Estimates from a network trained on simulations for known or invented materials.

Within ML-HSE, CsK₂AlO₃ in C2/m, monoclinic is found to have a predicted band gap E_g of 4.5 eV. Within ML-HSE, Rb2SiSnTe4 in P-62m is found to have a predicted band gap E_g of 1.5 eV. Within ML-HSE, Cu₇VMo₆O₁₄ in R3̄, rhombohedral is found to have a predicted band gap E_g of 1.6 eV. RbSbS2 in P-3m1 was studied in ML-HSE, where its predicted band gap E_g equals 1.8 eV. Ca₈Mn₃V₂N₁₁ in Fmmm, orthorhombic was studied in ML-HSE, where its predicted band gap E_g equals 0.4 eV. HfZr₃TiTcSe₁₂ in P1, triclinic was studied in ML-HSE, where its predicted band gap E_g equals 0.8 eV. RbNaTiO₃ in C2/c, monoclinic was studied in ML-GW (G₀W₀@r²SCAN), where its predicted band gap E_g equals 6.3 eV. Y₃SbS₃ in I4₁32, cubic was studied in ML-HSE, where its predicted band gap E_g equals 0.9 eV. Within ML-HSE, Zr₁₂TiSn₃O₃₂ in I4̄3m, cubic is found to have a predicted band gap E_g of 5.2 eV. Within ML-HSE, Bi₂ZnS₄ in C2/m, monoclinic is found to have a predicted band gap E_g of 1.9 eV. C6H7K2NO9Te in P-1 was studied in ML-HSE, where its predicted band gap E_g equals 3.7 eV. Sr₂Pb in Fm3̄m, cubic was studied in ML-HSE, where its predicted band gap E_g equals 0.5 eV.